1. (031)-oriented CoPd5Si3 surface (space group Amm2, #38): ML-r²SCAN work function Φ 4.8 eV
2. (112)-oriented Al12MgNi17Y6 surface (space group I4/mmm, #139): ML-r²SCAN work function Φ 3.8 eV
3. Er2Mn2C3 (space group C2/m), (10-1) surface: ML-r²SCAN work function Φ 3.5 eV
4. (311)-oriented CaCe6Mg2N9 surface (space group Fm-3m, #225): ML-r²SCAN work function Φ 2.4 eV